ML-HSE06 gives the (010) surface of Ba2PN3 (Cmce) (from the bulk band edges) an electron affinity χ of -0.71 eV.